Formula  Functional  Remark  Result
non-crystalline Ca₃₂Ge₇Te₂₃Se₃₈  ML-r2SCAN+rVV10  a learned potential made the glass  density 4.37 g/cm³
crystalline vanadium nitride/amorphous alumina interface, with 7 interfacial O atoms per nm²  ML-r²SCAN  a learned potential made the glass; this method failed a lab check  effective work function 5.71 eV
LaAl₀.₅Lu₀.₅O₃/sodium antimonate heterojunction, (001) orientation, at the in-plane lattice constant of PrScO₃  an ML model of a dielectric-dependent hybrid+SOC  this method failed a lab check  hole barrier from the first layer into the second 0.72 eV
silver chloride (100) [Fm-3m]/zinc gallate (100) [Fd-3m] interface  ML-r2SCAN+rVV10 with HSE06 band edges  -  valence offset (film less substrate) 1.85 eV